Estimated by a model fitted to DFT

Compound & Theory & Remark & Work of separation [J/m²] \\
\hline
P63/mmc Ru(0001) on I4/mcm Hf2Si(211) & ML-estimated r2SCAN+rVV10 & - & 4.8 \\
Pt(111)–B-terminated ScB$_2$(11$\bar{2}$1) (aluminium diboride type) interface & ML-estimated r2SCAN+rVV10 & this method has passed no lab check, and failed one on pairs that react & 4.99 \\
MgCu2-type ScNi$_2$(111) on ε-GaSe(0001) & ML-estimated r2SCAN+rVV10 & this method failed a lab check: work of separation & 1.38 \\
NaCl-type InTe(111) on cubic Co$_2$MnSi(110) & ML-estimated r2SCAN+rVV10 & - & 1.79 \\
cubic LaMg$_2$(111) on cubic YB$_{12}$(111) & ML-estimated r2SCAN+rVV10 & - & 4.52 \\
full-Heusler Co$_2$MnGe(100) on orthorhombic perovskite BaTiO$_3$(100) & ML-estimated r2SCAN+rVV10 & this method failed a lab check: work of separation & 2.79 \\
rhombohedral SrSn$_2$As$_2$(0001) on cubic AuZn(111) & ML-estimated r2SCAN+rVV10 & - & 1.13 \\
cubic YB$_{12}$(110) on orthorhombic perovskite NaMgF$_3$(001) & ML-estimated r2SCAN+rVV10 & this method failed a lab check: work of separation & 1.2 \\
monoclinic TiO(20$\bar{1}$) on orthorhombic Ir$_2$Si(001) & ML-estimated r2SCAN+rVV10 & - & 3.39 \\
Im-3m K(110) on P6/mmm HfB2(10-11) & ML-estimated r2SCAN+rVV10 & - & 1.03 \\
tetragonal TiAlN$_2$(110) [rock salt (100)] on orthorhombic SiSe$_2$(010) & ML-estimated r2SCAN+rVV10 & this method failed a lab check: work of separation & 0.53 \\
Cu3Au-type NbIr$_3$(111) on hexagonal Ti$_2$AlC(0001) & ML-estimated r2SCAN+rVV10 & - & 5.59 \\
tetragonal SrNb$_4$O$_6$(001) on cubic SrMg(111) & ML-estimated r2SCAN+rVV10 & - & 1.83 \\
4H-CdBr$_2$(0001) on rhombohedral Bi$_2$Te$_2$Se(0001) & ML-estimated r2SCAN+rVV10 & - & 0.2 \\
Td-TaIrTe$_4$(001) on rhombohedral SrSn$_2$As$_2$(0001) & ML-estimated r2SCAN+rVV10 & - & 0.36 \\
CuAu-type NbIr(110) on cubic ErAuSn(110) & ML-estimated r2SCAN+rVV10 & this method failed a lab check: work of separation & 3.32 \\
NaCl-type ThP(100) on cubic LaPd$_3$(100) & ML-estimated r2SCAN+rVV10 & - & 2.99 \\
cubic NaCl(110) on tetragonal Ca$_4$Sb$_2$O(001) & ML-estimated r2SCAN+rVV10 & - & 0.39 \\
Ag(001)–W$_2$B(101) (CuAl2 type) interface & ML-estimated r2SCAN+rVV10 & this method has passed no lab check, and failed one on pairs that react & 2.98 \\
A15 W(100) on rhombohedral SrSn$_2$As$_2$(0001) & ML-estimated r2SCAN+rVV10 & - & 2.42 \\
Pm-3m LaCd(110) on Fddd BaAu2P4(001) & ML-estimated r2SCAN+rVV10 & this method failed a lab check: work of separation & 2.23 \\
FeB-type ZrGe(001) on face-centered cubic Pb(111) & ML-estimated r2SCAN+rVV10 & - & 1.42 \\
tetragonal Ti$_5$Si$_4$(101) on cubic antiperovskite Ca$_3$PN(110) & ML-estimated r2SCAN+rVV10 & this method failed a lab check: work of separation & 1.7 \\
Chevrel-phase Mo$_3$Te$_4$(10$\bar{1}$1) on rhombohedral Al$_2$O$_3$(01$\bar{1}$2) & ML-estimated r2SCAN+rVV10 & this method failed a lab check: work of separation & 0.62 \\